- CdCu2S2SiTe2 (space group #5), Ni incorporated on the Cu sublattice: ML-HSE (remark: further charges may be stable) (1+/0) donor level above the valence band 0.46 eV
- BiLa3Nb4O16 (space group #58), Nb antisite on the Bi site: ML-HSE (remark: further charges may be stable) (1+/0) donor level above the valence band 3.30 eV
- Ba4O16TeW3 (space group #81), Sb incorporated on the W sublattice: ML-DD-RSH-CAM (remark: further charges may be stable) (1+/0) donor level above the valence band 2.43 eV
- AlO6Sc3 (space group #36), Pt incorporated on the Al sublattice: ML-DD-RSH-CAM (remark: further charges may be stable) (1+/0) donor level above the valence band 3.95 eV
- RbS2Y (space group #166), S monovacancy: ML-HSE (remark: further charges may be stable) (1+/0) donor level above the valence band 2.93 eV
- Mg2SnSiAs4 (space group I-4), Sb on Sn's site: ML-HSE (remark: further charges may be stable) (1+/0) donor level above the valence band 1.43 eV
- MgGeAs2 (space group I-42d), Ge vacancy: ML-HSE (remark: further charges may be stable) (1+/0) donor level above the valence band 0.25 eV
- AlO2SeY (space group #11), Cl incorporated on the O sublattice: ML-r2SCAN with HSE06 band edges (remark: further charges may be stable) (1+/0) donor level above the valence band 3.37 eV
- GeO12Pb3Pd2Sr3 (space group #36), Sr antisite on the Pb site: ML-r2SCAN with HSE06 band edges (remark: further charges may be stable) (1+/0) donor level above the valence band 0.38 eV
- H4Mg4Se3Te (space group #87), Mg self-interstitial: ML-r2SCAN with HSE06 band edges (remark: further charges may be stable) (1+/0) donor level above the valence band 2.79 eV
- ordered In0.8Ga1.2CSe0.5S0.5 (space group #36), Se monovacancy: ML-DD-RSH-CAM (remark: further charges may be stable) (1+/0) donor level above the valence band 0.99 eV
- Ca2P2S6 (space group #14), As incorporated on the S sublattice: ML-HSE (remark: further charges may be stable) (1+/0) donor level above the valence band 1.46 eV
- FO5SeSrV (space group #61), Cl incorporated on the O sublattice: ML-r2SCAN with HSE06 band edges (remark: further charges may be stable) (1+/0) donor level above the valence band 2.88 eV
- BrNTh (space group #129), C incorporated on the N sublattice: ML-HSE (remark: further charges may be stable) (1+/0) donor level above the valence band 1.10 eV
- Nd2O12W3 (space group #60), W monovacancy: ML-DD-RSH-CAM (remark: further charges may be stable; 4f levels left out) (1+/0) donor level above the valence band 3.93 eV
- AlO4Ta (space group #109), interstitial Cu: ML-DD-RSH-CAM (remark: further charges may be stable) (1+/0) donor level above the valence band 4.84 eV